These calculated values have been blurred a little, so none is exact.

The short answer is that the approximate HSE06 transition level above valence band (0/-2) for Al on La's site next to interstitial O in hexagonal La2O3 (P-3m1) is 1.7 eV.
Property: conduction offset (film less substrate); system: the monoclinic ZnWO$_{4}$(010)/rhombohedral FeBO$_{3}$(10$\bar{1}$1) heterojunction; approximate r2SCAN+rVV10 with HSE06 band edges value: about 0.10 eV.
With exchange and correlation described by approximate r2SCAN+rVV10, the work of separation for hexagonal MoTe$_{2}$(0001) grown on tetragonal CuAlS$_{2}$(101) is about 0.2 J/m².
The approximate r²SCAN data give the vacancy formation energy for migration of the Ta$_{\mathrm{Ag}}$–V$_{\mathrm{Ag}}$ pair in Ag (remark: The lowest form has the vacancy as far from the guest as the definition allows, so they may repel, and be kept together only by the definition) as 1.32 eV.
Estimated top of the highest hop in which the guest moves for migration of the Sn$_{\mathrm{Mg}}$–V$_{\mathrm{Mg}}$ pair in MgO (neutral) (approximate HSE06): about 2.97 eV.
Using approximate r2SCAN (Ansatz, relaxing), we find that the segregation energy per defect for the Σ19(331) Cu GB with S_i (site 1, supercell ×3) is about -0.66 eV.
The approximate r2SCAN+rVV10 data give the work of separation for cubic YZn(111) grown on rhombohedral Sb$_{2}$Te$_{3}$(0001) (remark: this method failed a lab check: work of separation) as 1.93 J/m².
Checked the approximate HSE06 migration barrier (in all three dimensions) for interstitial nitrogen diffusion in zinc-blende BAs (-1 charge state) and got 1.8 eV.
In approximate HSE06, the migration barrier (in all three dimensions) associated with interstitial nitrogen diffusion in cuprite Cu$_{2}$O (+1 charge state, unpaired electrons: 2) is about 1.13 eV.
Approximate r²SCAN | O in place of As at the interface of In0.25Ga0.75As on GaAs(001) (1.56×10¹⁴ per cm²) | energy relative to the main interface site (in place of As, in the first atomic layer of In0.25Ga0.75As) | 0.0 eV
For bismuth substituted for germanium or silicon at the interface of Si$_{0.75}$Ge$_{0.25}$ grown on Si(001) (1.69×10¹⁴ per cm²) (remark: the alloy is an ordered stand-in), we find the approximate r²SCAN segregation energy (from the interior of Si) to be -0.07 eV.
For the valence offset (film less substrate) of the cubic InP(110)/orthorhombic AlInN$_{2}$(100) [wurtzite (11-20)] heterojunction, approximate r2SCAN+rVV10 with HSE06 band edges yields 0.56 eV.
The predicted electron barrier from the first layer into the second for the In$_{0.5625}$Ga$_{0.4375}$As$_{0.1875}$P$_{0.8125}$/GaAs heterojunction, strained to GaAs (001), using approximate HSE06+SOC, is about -0.07 eV.
